Estimates for ideal, clean interfaces

We ran estimated r2SCAN+rVV10 on the bcc Nb(110)/rock-salt NiO(100) interface (remark: this method failed a lab check: work of separation) and found that its work of interfacial separation is 1.4 J/m^2.

We ran estimated r2SCAN+rVV10 on the cubic PtP$_2$(100)/rhombohedral SrCN$_2$(01$\bar{1}$2) interface and found that its work of interfacial separation is 0.7 J/m^2.

We ran estimated r2SCAN+rVV10 on Pmc21 InGaN2(010) [wurtzite (10-10)] on P21/c SrNb2O6(101) and found that its work of interfacial separation is 1.59 J/m^2.

When the tetragonal CdAs$_2$(100)/tetragonal TeO$_2$(100) interface is calculated with estimated r2SCAN+rVV10, the work of interfacial separation is 0.98 J/m^2.

We ran estimated r2SCAN+rVV10 on the cubic VH$_2$(110)/tetragonal Sn(100) interface and found that its work of interfacial separation is 1.5 J/m^2.

When the orthorhombic CrB(010)/rhombohedral Zr$_3$O(0001) interface is calculated with estimated r2SCAN+rVV10, the work of interfacial separation is 5.31 J/m^2.

When Im-3m Mo(100) on Fm-3m DyH2(111) is calculated with estimated r2SCAN+rVV10, the work of interfacial separation is 2.79 J/m^2.

We ran estimated r2SCAN+rVV10 on the rhombohedral Bi$_2$Te$_3$(0001)/monoclinic Ba$_2$Bi$_2$O$_5$(10$\bar{1}$) interface and found that its work of interfacial separation is 0.28 J/m^2.

When Ir(111) on MoO2(010) (tugarinovite structure) is calculated with estimated r2SCAN+rVV10 (remark: this method has passed no lab check, and failed one on pairs that react), the work of separation (WoS) is 1.83 J/m^2.

When the L10 MnPt(101)/antiperovskite Ti$_3$InN(100) interface is calculated with estimated r2SCAN+rVV10, the work of interfacial separation is 3.53 J/m^2.

When the cation-ordered rock-salt Li$_3$NbO$_4$(100)/PbFCl-type NdOCl(001) interface is calculated with estimated r2SCAN+rVV10, the work of interfacial separation is 0.33 J/m^2.

When the cubic BAs(110)/cubic Na$_2$Se(110) interface is calculated with estimated r2SCAN+rVV10, the work of interfacial separation is 0.61 J/m^2.

We ran estimated r2SCAN+rVV10 on an Os(0001)/Al$_2$SiO$_5$(001) (andalusite type) stack (remark: this method failed a lab check: a work of adhesion's change between two substrates) and found that its work of separation (WoS) is 1.23 J/m^2.

We ran estimated r2SCAN+rVV10 on the cubic AlP(110)/cubic Ba$_2$MgWO$_6$(100) interface and found that its work of interfacial separation is 1.23 J/m^2.

When a Pt(111)/RuO$_2$(101) (rutile type) stack is calculated with estimated r2SCAN+rVV10 (remark: this method has passed no lab check, and failed one on pairs that react), the work of separation (WoS) is 1.89 J/m^2.

When a CuPd(110)/TiSi$_2$(111) (C54 structure) stack is calculated with estimated r2SCAN+rVV10 (remark: this method has passed no lab check, and failed one on pairs that react), the work of separation (WoS) is 3.35 J/m^2.

When the cubic K$_2$SiF$_6$(111)/cubic AlAs(110) interface is calculated with estimated r2SCAN+rVV10, the work of interfacial separation is 0.17 J/m^2.

We ran estimated r2SCAN+rVV10 on R32 Ni3S2(10-11) on P-3m1 SrMg2N2(10-11) (remark: this method failed a lab check: work of separation) and found that its work of interfacial separation is 0.99 J/m^2.

When the hexagonal Ti(10$\bar{1}$1)/cubic FeCo(110) interface is calculated with estimated r2SCAN+rVV10, the work of interfacial separation is 5.04 J/m^2.

We ran estimated r2SCAN+rVV10 on the C15 LuIr$_2$(110)/C15 ZrW$_2$(110) interface and found that its work of interfacial separation is 6.21 J/m^2.

We ran estimated r2SCAN+rVV10 on the trigonal Ta$_2$C(0001)/orthorhombic BaI$_2$(001) interface (remark: this method failed a lab check: work of separation) and found that its work of interfacial separation is 0.91 J/m^2.

When an AgMg(110)/TaN(001) (rock salt structure) stack is calculated with estimated r2SCAN+rVV10 (remark: this method has passed no lab check, and failed one on pairs that react), the work of separation (WoS) is 1.56 J/m^2.

We ran estimated r2SCAN+rVV10 on the HfO$_2$(001) (Pbca)/tetragonal AgYTe$_2$(001) interface and found that its work of interfacial separation is 0.84 J/m^2.

When the orthorhombic Co$_2$Si(100)/rhombohedral Sb$_2$TeSe$_2$(0001) interface is calculated with estimated r2SCAN+rVV10 (remark: this method failed a lab check: work of separation), the work of interfacial separation is 1.88 J/m^2.

When the cubic SrPd$_2$(100)/orthorhombic CoB(110) interface is calculated with estimated r2SCAN+rVV10, the work of interfacial separation is 2.94 J/m^2.

When the cubic BaMoO$_3$(111)/trigonal AlPO$_4$(0001) interface is calculated with estimated r2SCAN+rVV10 (remark: this method failed a lab check: work of separation), the work of interfacial separation is 2.27 J/m^2.

When the hexagonal Hf(10$\bar{1}$0)/rhombohedral Y$_2$C(10$\bar{1}$4) interface is calculated with estimated r2SCAN+rVV10, the work of interfacial separation is 2.33 J/m^2.

We ran estimated r2SCAN+rVV10 on the orthorhombic Nb$_5$B$_6$(010)/trigonal Sc$_2$C(01$\bar{1}$1) interface and found that its work of interfacial separation is 4.27 J/m^2.

We ran estimated r2SCAN+rVV10 on the hexagonal WN(10$\bar{1}$0)/orthorhombic PtGe(001) interface and found that its work of interfacial separation is 1.17 J/m^2.

When Cc Cu2SiS3(010) on P-3m1 MgCl2(0001) is calculated with estimated r2SCAN+rVV10, the work of interfacial separation is 0.17 J/m^2.

We ran estimated r2SCAN+rVV10 on the orthorhombic V$_3$B$_4$(001)/orthorhombic Cs$_2$P$_3$(001) interface (remark: this method failed a lab check: work of separation) and found that its work of interfacial separation is 0.26 J/m^2.

We ran estimated r2SCAN+rVV10 on the orthorhombic Ru$_5$Si$_3$(010)/orthorhombic HfSi(110) interface and found that its work of interfacial separation is 4.52 J/m^2.